Output of a DFT surrogate for real and hypothetical materials

CaTa gate on ZrO2 | ML-r2SCAN meta-GGA (remark: a learned potential made the glass) | work per unit area to separate the interface without relaxation 3.2 J m-2
amorphous Ti0.16S0.84 | ML-r²SCAN+rVV10 (remark: a learned potential made the glass) | formation energy relative to the pure elements -0.4 eV atom⁻¹
Li2Rh2C (P63/mmc), neutral Li vacancy, Li-rich | ML-r2SCAN meta-GGA | defect formation energy 1.3 eV
Al0.0625Ga0.9375As0.125Sb0.875/In0.4375Al0.5625As0.6875Sb0.3125 on In0.125Al0.875Sb(001) | ML-HSE06 + spin-orbit coupling (remark: this method failed a lab check) | electron barrier from Al0.0625Ga0.9375As0.125Sb0.875 into In0.4375Al0.5625As0.6875Sb0.3125 0.1 eV
BaW2O6 (C2/m, #12), for T = 300 K | ML-r²SCAN+U | k_L (no isotope scattering) 4 W m⁻¹ K⁻¹
amorphous silicon aluminum oxynitride (Al/(Si+Al) = 0.46, N/(N+O) = 0.33) | an ML model of a learned potential | density 2.8 g/cm^3
Ra2SnGeO6 (Fm-3m, #225), manganese on the tin site | ML-HSE06 hybrid DFT (remark: further charges may be stable) | ε(0/−1) − E_v 1.6 eV
Y18Mg8Cr3GaCo2 (P-31m, #162) | ML-r2SCAN meta-GGA | unscreened plasma frequency 1.6 eV